## Zn2MoO4(IrO3) (P21), at 300 K
ML-r2SCAN results
phonon frequency at which cumulative κ_lat reaches 50% of the total: 43.7 cm-1

## BaSr₂₃ScIrO₃₂ (#216), at 300 K
ML-r2SCAN results
phonon frequency at which cumulative κ_lat reaches 50% of the total: 42.1 cm-1

## Pr₂SiS₅ (#55), at 300 K
ML-r2SCAN results
phonon frequency at which cumulative κ_lat reaches 50% of the total: 45.6 cm-1

## Al3Fe2PtO9 (P63mc), at 300 K
ML-r2SCAN+U results
phonon frequency at which cumulative κ_lat reaches 50% of the total: 76.6 cm-1

## SrZnSbO₆ (#15), at 300 K
ML-r2SCAN results
phonon frequency at which cumulative κ_lat reaches 50% of the total: 55.2 cm-1

## Ra₃Li₄Mn₄Bi₆ (#15), at 300 K
ML-r2SCAN+rVV10 results
phonon frequency at which cumulative κ_lat reaches 50% of the total: 27.5 cm-1

## AlVS₂O₈ (#13), at 300 K
ML-r2SCAN+U results
phonon frequency at which cumulative κ_lat reaches 50% of the total: 71.7 cm-1

## AgInSiS4 (I-4), at 300 K
ML-r2SCAN+rVV10 results
phonon frequency at which cumulative κ_lat reaches 50% of the total: 26.2 cm-1

## MnScMo₃O₈ (#43), at 300 K
ML-r2SCAN+U results
phonon frequency at which cumulative κ_lat reaches 50% of the total: 64.0 cm-1

## VRuSb (F-43m), at 300 K
ML-r2SCAN results
phonon frequency at which cumulative κ_lat reaches 50% of the total: 70.5 cm-1

## SrBiSc3O7 (Cmm2), at 300 K
ML-r2SCAN results
phonon frequency at which cumulative κ_lat reaches 50% of the total: 57.4 cm-1

## LaYP₂S₈ (#119), at 300 K
ML-r2SCAN results
phonon frequency at which cumulative κ_lat reaches 50% of the total: 34.5 cm-1